Estimated by a model fitted to DFT

At the ML-predicted HSE06 level, Se at a site normally held by Si paired with the Ag-on-Si substitution at nearest-neighbour distance in silicon shows a binding energy of the complex formed via Ag_Si(0) + Se_Si(+1) → Ag_Si–Se_Si(+1) of 1.76 eV.
At the estimated HSE06 level, Be substituting for Hf and a single N interstitial side by side in m-HfO2 shows a Fermi-level-dependent binding energy at the host's own trapped hole's level of 2.49 eV.
At the ML-estimated HSE06 level, an extra, interstitial Co atom paired with an O_i interstitial in β-Ga2O3 (space group C2/m) shows a complex binding energy for total charge +3 of -0.59 eV.
According to ML-predicted HSE06, a complex of an O atom occupying a Si site and a Cl interstitial in beta-SiC has a neutral-state association energy of 2.65 eV.
According to surrogate HSE06, the first-neighbour pair formed by K at a site normally held by Al and one H atom in an interstitial position in wurtzite AlN has a binding energy (positive if they attract) (K_Al(-1) + H_i(+1) → K_Al–H_i(0)) of 2.06 eV.
At the ML-HSE06 level, Sn in place of one In atom paired with a Cl_i interstitial in c-In2O3 shows a binding energy (positive if they attract) (Sn_In(+1) + Cl_i(+1) → Sn_In–Cl_i(+2)) of -0.45 eV.
At the estimated HSE06 level, the Ca_Al-In_Al complex in alpha-Al2O3 shows a binding energy of the +2 complex of 0.12 eV.